crystal, symmetry, case, method, remark, result
Ag2MgGeO4, P2/m, -, ML-DFT-r2SCAN, -, bulk modulus 146 GPa
Zr3Ir4Bi4, I-42m, -, ML-DFT-r2SCAN, -, bulk modulus 130 GPa
"HfO2-ZrO2-Ta2O5-GeO2 glass (13.8 mol% ZrO2, 6.4 mol% Ta2O5 and 5.3 mol% GeO2, balance HfO2)", -, -, ML-DFT-r2SCAN, a learned potential made the glass, static dielectric constant 19
Ag2CdBr4, Cmmm, -, ML-DFT-HSE06, -, estimated band gap 2.4 eV
CsLiGd2SO3, C2/m, "neutral S vacancy (V_S), S-rich", ML-r²SCAN+rVV10, -, defect formation energy 5.7 eV
"Sr0.5Ba0.5TiO3/LaIn0.5Ga0.5O3 heterostructure, strained to CaTiO3 (001)", -, -, an ML model of a dielectric-dependent hybrid+SOC, this method failed a lab check, electron barrier from the first layer into the second 1.9 eV
"SnO2-In2O3-Ga2O3-WO3 glass (25 mol% In2O3, 13.9 mol% Ga2O3 and 6.9 mol% WO3, balance SnO2)", -, -, ML-r²SCAN+rVV10, a learned potential made the glass, Young's modulus 114 GPa
BaHfN2, P4/nmm, -, ML-DFT-r2SCAN, -, electronic permittivity 6.5
KLiZnGeAs4, I-4, -, "ML-HSE06 with spin-orbit coupling where it matters, over all directions", -, mean electron mass 0.4 electron masses
(111) SrAg3GaSe4 surface, C2/c, -, ML-r²SCAN+rVV10, -, ionization potential 5.1 eV
Sr3Mo2O7, I4/mmm, "neutral Mo vacancy (V_Mo), Mo-rich", ML-DFT-r2SCAN, -, defect formation energy 2.2 eV
Cd7Ag2SnTe3Se2S5, C2/c, Ag vacancy, ML-r²SCAN with HSE06 band edges, further charges may be stable, transition level above valence band (0/-1) 0.1 eV
copper indium disulfide, I-42d, Mg substitutional on In (Mg_In), ML-r²SCAN with HSE06 band edges, further charges may be stable, transition level above valence band (0/-1) 0.1 eV
Sb5C2Br9, P-1, -, ML-DFT-r2SCAN, -, estimated band gap 2.2 eV
"GaSb/Al0.5625In0.4375Sb heterostructure, strained to In0.3125Ga0.6875Sb (001)", -, -, ML-HSE06+SOC, this method failed a lab check, hole barrier from the first layer into the second 0.3 eV
Au, Fm-3m, dilute Rh solute, ML-DFT-r2SCAN, -, heat of solution from its element 0.5 eV
α-BaCu2Se2(001) with a hexagonal BN(0001) overlayer, -, -, ML-r²SCAN+rVV10 with HSE06 band edges, -, valence offset (film less substrate) -2.2 eV
HfScSb2, Iba2, -, ML-DFT-r2SCAN, -, estimated band gap 0.0 eV
CaScZrN3, P3112, -, ML-DFT-r2SCAN, -, shear modulus 136 GPa
TiONH, C2/m, temperature: 300, ML-r²SCAN+rVV10, -, mean lattice thermal conductivity with one isotope of each element at 300 K by the Boltzmann equation in r2SCAN 12 W/(m K)
amorphous Ti78Ba16Y6 oxide, -, -, ML-r²SCAN with HSE06's shift, a learned potential made the glass; this method failed a lab check, estimated Tauc gap 4.2 eV
Y2V2Al3O12, I-42d, -, ML-r²SCAN+U+rVV10, -, bulk modulus 189 GPa
Sc3Si5 on top of diamond(111), -, -, ML-DFT-r2SCAN, -, interface energy 2.7 J/m²
(201) CaFe2Ge surface, Pnma, -, ML-DFT-r2SCAN, -, surface energy 1.2 J/m²